Estimated by a model fitted to DFT

Within ML-r2SCAN+rVV10, the CrB-structured NbB(111)–Sb(0001) interface (remark: this method has passed no lab check, and failed one on pairs that react) is found to have a work of separation W_sep of 1.5 J/m².